Within ML-r²SCAN with HSE06 band edges, Si(100) contacted by TaPt₂, with segregated Be (remark: this method failed a lab check) is found to have an electron barrier of 0.64 eV.

The (310) surface of LiSbBi (space group Cmmm) was studied in ML-r2SCAN, where its surface energy equals 0.31 J/m².